Calculated results with some random noise added

Crystal & Symmetry & Case & Theory & Complex binding energy, Sr_Hf(-2) + v_O(-2) → Sr_Hf–v_O(-4) [eV] \\
\hline
HfO2 & Pca21 & complex of a Sr_Hf substitution and an O vacancy & approximate HSE06 & -0.28 \\